Estimates, from a fitted model

Columns: ML-estimated band gap E_g [electron-volts]; ML-estimated enthalpy of formation [eV per atom]; ML-estimated bulk modulus [GPa]
Ge0.39Sn0.61Te = 0.44, -0.27, 34.0
BaTi0.89Hf0.11O3 = 3.26, -3.5, 123
TlSn2Cl5 = 3.69, -1.1, 20.9
K2ZrBr2.8Cl3.2 = 3.53, -2.1, 14.4
EuC3O9 = 3.19, -1.8, 38.5
Ba4Sb7IO14 = 3.04, -2.0, 33.8
Ba2Fe0.02Sc0.98TaO6 = 3.54, -3.5, 167
Na2CoH6C4N4O3 = 3.41, -0.52, 21.6
Zn0.6Hg0.4Se = 1.00, -0.58, 58
Cl2N4O5Zr6 (#19) = 3.45, -2.8, 118
Al0.64In0.13Ga0.0575B0.1725N = 4.34, -1.2, 195
ZrS1.2Te0.8 = 0.84, -1.5, 36.7
Sn0.28Ca0.72O = 3.19, -2.8, 86
Na0.3Rb0.7Nb2PS10 = 1.81, -0.80, 20.9
PrNi2.55Co0.45O4 = 2.04, -1.9, 154
Tl2EuSnS4 = 1.70, -1.0, 27.9
Ba3La3Cu5.99K0.01O14 = 1.77, -2.2, 111
Al0.7In3.3Sb3As = 0.43, -0.20, 52
Cd3Te2Se = 1.40, -0.58, 45.8
Sm3SnTe6Cl (#62) = 0.70, -1.3, 45.5
TiCsS2 = 1.41, -1.6, 34.1
CuMgC = 1.32, 0.13, 102
Tm0.8Lu0.2VO4 = 3.67, -3.2, 140
Y1.92In0.08O3 = 5.70, -3.9, 148
PbWS3 = 0.90, -0.64, 53
Ti0.4Ge0.6ZnO3 = 3.67, -2.2, 137
Sb0.06Bi1.94Se3 = 0.43, -0.28, 40.5
AsS4Sc (#82) = 2.24, -0.9, 24.5
CdSc2O4 = 4.60, -3.2, 171
Rb0.7Cs0.3NaTe = 2.63, -1.2, 16.3
C3.95Fe0.05SCl4O2 (#15) = 2.57, -0.37, 7.7
La2Mn2Se2S3 = 1.39, -1.8, 61